Surrogate-model predictions

Formula  System  Method  Remark  Transition level above valence band (-1/-2) [eV]
m-HfO₂  C atom occupying a Hf lattice site complexed with a W atom occupying a Hf lattice site  ML-hybrid DFT (HSE06)  shallow levels aren't counted  4.28